Properties predicted by machine learning:

β-Ga₂O₃–β-Ga₀.₇₅Al₁.₂₅O₃ heterointerface on a (2̄01) β-AlGaO₃ substrate / an ML model of a dielectric-dependent hybrid+SOC (remark: this method failed a lab check) / conduction band discontinuity ΔE_c (positive if higher in β-Al₁.₂₅Ga₀.₇₅O₃) 1.10 eV
Pr₂Ni₄InSi₃ (No. 44) / ML-DFT-r2SCAN / free-carrier plasma frequency 3.92 eV
SiO glass (atomic ratio Si:O = 79:21, 2.335 g/cm3) / ML-DFT-r2SCAN (remark: a learned potential made the glass) / dielectric constant κ (static) 14.0
Se (P63/mmc), dilute Cu solute / ML-r2SCAN+rVV10 / enthalpy of dissolution of the solute from its elemental form 0.07 eV